compound & method & remark & work per unit area to separate the interface into two free surfaces [J/m^2] \\
\hline
Cr$_2$AlC(0001) on top of InGaAs$_2$(100) [zincblende (110)] & ML-r2SCAN+rVV10 & this method failed a lab check & 2.98 \\
Pmmn Cu3Al(001) on P4mm BaTiO3(110), fit 4 & ML-r2SCAN+rVV10 & this method failed a lab check & 1.24 \\
NdZn(110) on top of MgH$_2$(110) & ML-r2SCAN+rVV10 & this method failed a lab check & 1.17 \\
SrS$_2$(112) on top of SrNb$_4$O$_6$(001) & ML-r2SCAN+rVV10 & this method failed a lab check & 1.29 \\